Estimated by a model fitted to DFT

formula & method & remark & work of separation [J m-2] \\
\hline
Fd-3m LaRu2(110) on F-43m AlAs(110) & surrogate r2SCAN+rVV10 & this method failed a lab check: work of separation & 2.2 \\
Ag$_{3}$PS$_{4}$(010) (Pmn2$_{1}$) with a LiH(100) (Fm$\bar{3}$m) overlayer & surrogate r2SCAN+rVV10 & - & 0.4 \\
ZnSiN$_{2}$(010) (Pna2$_{1}$) with a LuIr$_{2}$(100) (Fd$\bar{3}$m) overlayer & surrogate r2SCAN+rVV10 & this method failed a lab check: work of separation & 2.9 \\
Fm-3m Ag(111) on Cmc21 WP2(111) & surrogate r2SCAN+rVV10 & - & 1.8 \\